Estimates, from a fitted model

ML-estimated bulk modulus [GPa]:
Mn$_5$Te$_4$Se (#160): 39.5
Mn$_3$Te$_6$Mo$_2$W$_2$S$_8$: 36.9
CuBiMoO: 102
La2V3RhO12: 93
Zr3Cu4O2: 157
Pr2Os2Se7 (Fd-3m): 83
Li3AlO3 (C2/m): 92
Mg$_2$B$_2$SO$_8$: 87
Hf$_2$TbTe: 87
Sr$_5$CrN$_5$ (#12): 66
EuMoO$_4$: 89
La0.94Ce0.06CrO4: 114
Cu$_3$WCl$_{10}$O$_{19}$: 18.1
Mg$_{0.81}$Fe$_{0.19}$O: 162
C0.02Cd0.98O: 146
CdH$_2$: 28.4
Fe0.45Ni0.55: 174
NaNd(SiO$_3$)$_2$: 92
PbC$_2$: 97
TlCrMo$_6$H$_{38}$O$_{40}$ (#2): 24.8
ErSn0.82Ge1.18: 75
Zr$_{2.86}$Br$_{3.72}$O$_{0.28}$: 38.1
H$_4$IN: 13.6
Ge$_4$Y$_2$Zn$_6$O$_{17}$: 120
KFe(CN)$_4$: 26.8
Cs2Fe2Sb2Se7: 17.3
TcPt$_4$: 274
TlAg: 52
Ti$_{0.5}$Co$_{0.8}$Bi$_{0.2}$Pb$_{0.5}$O$_3$: 150
La2Pd7: 126
SrAl$_2$Y$_2$O$_7$: 176
Ge$_{13}$Si$_2$ (#166): 77